These calculated values have been blurred a little, so none is exact

| formula | symmetry | case | functional | result |
|---|---|---|---|---|
| α-Al2O3 | - | complex of a gallium atom occupying an aluminum site and zinc on the aluminum site | approximate HSE06 | transition level below conduction band (0/-1) 6.67 eV |
| monoclinic HfO2 | P21/c | Sc on Hf's site next to interstitial Cu | approximate HSE06 | transition level above valence band (+1/0) 3.08 eV |
| β-Ga2O3 | - | nearest-neighbour configuration of a single Sn atom replacing Ga and a single Hf atom replacing Ga | approximate HSE06 | pair binding energy for a Fermi level at mid-gap -0.88 eV |